Surrogate-model predictions

- β-N₄Si₃ (P6₃/m), vacancy–Be complex (V_N–Be_Si): estimated HSE06 (remark: shallow levels aren't counted) trap level E_t − E_v (+1/-1) 1.34 eV
- monoclinic ZrO2 (P21/c), Fe on Zr's site next to W on Zr's site: ML-predicted HSE06 (remark: shallow levels aren't counted) trap level E_t − E_v (+2/+1) 0.89 eV
- monoclinic HfO₂ (P2₁/c), I–C complex (I_O–C_Hf): ML-estimated HSE06 (remark: shallow levels aren't counted) trap level E_t − E_v (+3/+1) 1.39 eV
- sinoite (N₂OSi₂), Re–F complex (Re_Si–F_O): surrogate HSE06 (remark: shallow levels aren't counted) trap level E_t − E_v (+2/+1) 1.89 eV
- HfO₄Zr (Pc), Na–Br complex (Naᵢ–Br_O), ordered alloy structure: estimated HSE06 (remark: shallow levels aren't counted) trap level E_t − E_v (+4/+2) 0.68 eV
- 4H-CSi, H–Se complex (Hᵢ–Se_Si): ML-HSE06 (remark: shallow levels aren't counted) trap level E_t − E_v (0/-1) 2.61 eV
- α-quartz SiO2 (P3221), P on Si's site next to interstitial vanadium (V, which isn't a vacancy): surrogate HSE06 (remark: shallow levels aren't counted) trap level E_t − E_v (-1/-2) 7.6 eV
- wurtzite BeO, C–Mg complex (Cᵢ–Mg_Be): ML-estimated HSE06 (remark: shallow levels aren't counted) trap level E_t − E_v (+4/+2) 1.66 eV
- wurtzite GaN (P63mc), Sr on Ga's site next to a vacancy of Ga: ML-estimated HSE06 (remark: shallow levels aren't counted) trap level E_t − E_v (-3/-4) 2.86 eV
- α-Al2O3 (R-3c), Ge on Al's site next to interstitial Be: ML-HSE06 (remark: shallow levels aren't counted) trap level E_t − E_v (+1/-1) 6.31 eV